Estimates, from a fitted model

The ML-estimated Debye θ of GdBAu3 is 186 K at ambient temperature. The ML-estimated Debye θ of YRuGa is 299 K at ambient temperature. The ML-estimated Debye θ of Ta0.02V0.98C is 914 K at ambient temperature. The ML-estimated Debye θ of NbIn9Pb3S14 is 366 K at ambient temperature. The ML-estimated Debye θ of C0.08Sn0.92 is 200 K at ambient temperature. The ML-estimated Debye θ of Co2S3 is 604 K at ambient temperature. The ML-estimated Debye θ of Ca2CuTe3 is 194 K at ambient temperature.